Formula  Space group  System  Functional  Remark  Result
Cd0.5Mg0.5S0.6875Te0.3125/Al0.875Ga0.125Sb on CdS0.125Se0.875(001)  -  -  ML-HSE06+SOC  this method failed a lab check  electron barrier from the first layer into the second 0.7 eV
Sc2BiTe  P63/mmc  -  ML-r²SCAN+rVV10  -  bulk modulus 67 GPa
Ba3Y4Sb4Te3  P-1  neutral tellurium vacancy, tellurium chemical potential at its upper limit  ML-r²SCAN+rVV10  -  formation energy 4.4 eV
TaIr6Ge6  P6/mmm  Ir and Ta on each other's sites, charge: 0  ML-DFT (r2SCAN)  -  energy to exchange two nearby atoms 1.7 eV
MnInO(SbO3)  Pnma  -  ML-r²SCAN+U  -  formation energy -1.8 eV per atom
monolayer Bi2Te3 on Sb(01-12)  -  -  ML-r²SCAN+rVV10 with HSE06 band edges  this method failed a lab check  electron barrier -0.6 eV
cubic Mg2Sn(110) covered by cubic PbSe(100)  -  -  ML-r²SCAN+rVV10  this method failed a lab check  work of separation 0.7 J/m²
monolayer TiS3 in contact with TaS2  -  -  ML-r²SCAN+rVV10  -  unrelaxed work of separation 0.3 J/m²
tetragonal NdOBr(001)/orthorhombic Sc2S3(001) stack  -  -  ML-r²SCAN+rVV10 with HSE06 band edges  4f levels left out  valence offset (film less substrate) -2.0 eV
Cs6C32Te9  Pmm2  -  ML-r²SCAN+rVV10  -  plasma frequency 2.9 eV
MoAl5/Si(001) Schottky junction, with segregated As  -  -  ML-r²SCAN with HSE06 band edges  this method failed a lab check  electron barrier 0.4 eV
iridium  P4132  isolated Al impurity  ML-DFT (r2SCAN)  -  heat of solution from its element -1.6 eV
Mn3Ga(110) surface  Pm-3m  -  ML-DFT (r2SCAN)  -  work function 4.0 eV
bilayer Nb2CuSe4  -  -  ML-r²SCAN+rVV10  this method failed a lab check  work of separation 0.40 J/m²
Li3Ca3GaP4  P63mc  -  ML-DFT (r2SCAN)  -  mean electron effective mass 0.5 electron masses
Al0.875In0.125P/Ga0.625Al0.375P heterojunction, (001) orientation, at the in-plane lattice constant of AlAs0.875P0.125  -  -  ML-HSE06+SOC  this method failed a lab check  electron barrier from the first layer into the second 0.1 eV